A fitted model's guesses for possibly hypothetical materials

ML-r²SCAN+rVV10 predicts that Pd(001) on ZrO2-ended BaZrO3(001) (cubic perovskite structure) (remark: this method failed a lab check) has a W_ad (capped at 2γ_metal) of 1.51 J m⁻².
ML-r²SCAN+rVV10 predicts that K(110) on MgTiO3(10−14) (ilmenite structure) (remark: this method failed a lab check) has a W_ad (capped at 2γ_metal) of 0.265 J m⁻².
ML-r²SCAN+rVV10 gives Pd(111) on a Ta-ended ε-TaN-type TaN(0001) substrate (remark: this method failed a lab check) a W_ad (capped at 2γ_metal) of 3.61 J m⁻².
ML-r²SCAN+rVV10 gives Cu3Au(111) on an YF3(001) substrate (remark: this method failed a lab check) a W_ad (capped at 2γ_metal) of 0.59 J m⁻².